Estimated by a model fitted to DFT

At the surrogate HSE06 level, the nearest-neighbour pair of Ti on the Hf sublattice and B on the Hf sublattice in monoclinic HfO2 shows a binding energy (positive if they attract) (B_Hf(-2) + Ti_Hf(-2) → B_Hf–Ti_Hf(-4)) of -0.3 eV.
At the ML-HSE06 level, the Cl_N-Ta_Ga complex in wurtzite GaN (P63mc) shows a binding energy of the pair in charge state +2 of 0.53 eV.
At the ML-HSE06 level, a complex of nickel substituting for silicon and sulfur in place of one carbon atom in 4H-SiC shows an equilibrium binding energy at the valence band's top of 0.65 eV.
According to ML-predicted HSE06, Re on the Si sublattice next to S substituting for O in α-quartz SiO2 (P3221) has a charge-conserving binding energy for Re_Si(+2) + S_O(0) → Re_Si–S_O(+2) of 0.9 eV.
According to estimated HSE06, As occupying one O site immediately neighbouring the Fe-on-Ga substitution in β-Ga2O3 has a binding energy (Fermi level at the conduction band's bottom) of -0.21 eV.
According to ML-estimated HSE06, the Hf_Zr-V_Zr pair in HfZrO4 (Pc) (an ordered alloy) has a binding energy (positive if they attract) (Hf_Zr(0) + v_Zr(-2) → Hf_Zr–v_Zr(-2)) of 0.14 eV.